# Output of a DFT surrogate for known or invented materials

| crystal | space group | method | result |
|---|---|---|---|
| Ti3Bi4TePd3Pt | P-3m1, #164 | ML-DFT (r2SCAN) | plasma frequency 2.17 eV |
| IZn2Ga3 | Cmmm, #65 | ML-DFT (r2SCAN) | plasma frequency 6.06 eV |
| Ba6Zn4Si7Ge | C2/m, #12 | ML-DFT (r2SCAN) | plasma frequency 1.90 eV |
| V3Rh7 | C2/m, #12 | ML-DFT (r2SCAN) | plasma frequency 3.80 eV |
| V5NiRh2 | P-4m2, #115 | ML-DFT (r2SCAN) | plasma frequency 3.10 eV |
| Mn2Ti2PtCu2 | C2/m, #12 | ML-DFT (r2SCAN) | plasma frequency 2.72 eV |
| Gd5C4 | Cmce, #64 | ML-DFT (r2SCAN) | plasma energy in r2SCAN 1.86 eV |
| Mn2WSe4 | P1, #1 | ML-DFT (r2SCAN) | plasma frequency 0.48 eV |